{"compound": "TiAlFeO5", "space_group": "Cmc21", "method": "ML-r²SCAN", "conduction-band effective mass [m_e]": 10}
{"compound": "AuCaF5", "space_group": "P-1", "method": "ML-r²SCAN", "estimated bandgap energy [eV]": 2.8}
{"compound": "LaPO4", "space_group": "P21/c", "method": "ML-r2SCAN+rVV10", "enthalpy of formation [eV/atom]": -3.3}
{"compound": "HgGaSe3", "space_group": "Pnma", "method": "ML-HSE06", "estimated bandgap energy [eV]": 1.1}
{"compound": "Mo3NbNa3Se8S2", "space_group": "Cmm2", "system": "missing S atom", "method": "ML-r2SCAN with HSE06 band edges", "remark": "further charges may be stable", "(+1/0) level relative to the valence band maximum [eV]": 0.4}
{"compound": "SnAg4As10", "space_group": "R3m", "method": "ML-r²SCAN", "remark": "without LO-TO splitting", "ω_max(Γ) [cm^-1]": 269}
{"compound": "BAsO4", "space_group": "P3121", "system": "N incorporated on the O sublattice", "method": "ML-r2SCAN with HSE06 band edges", "remark": "further charges may be stable", "(0/−1) level relative to the valence band maximum [eV]": 3.3}
{"compound": "NaHS2O7", "space_group": "P-1", "method": "ML-r²SCAN", "remark": "without LO-TO splitting", "ω_max(Γ) [cm^-1]": 2957}
{"compound": "a-S-Si-Te (40 at.% Si and 15 at.% Te, balance S)", "method": "ML-r²SCAN", "remark": "a learned potential made the glass", "static relative permittivity εr": 6.2}
{"compound": "Lu2SrS4", "space_group": "Cmcm", "method": "ML-HSE06", "optical dielectric constant": 5.4}
{"compound": "a-La0.6Si0.4O1.03N0.44/InAlAs2 heterojunction", "method": "ML-r2SCAN with hybrid band edges", "remark": "a learned potential made the glass; this method failed a lab check", "CBO (La0.6Si0.4O1.03N0.44 relative to InAlAs2) [eV]": 1.8}
{"compound": "V3Ir on an InAs(110) substrate", "method": "ML-r2SCAN with HSE06 band edges", "remark": "this method failed a lab check", "φBn [eV]": -0.4}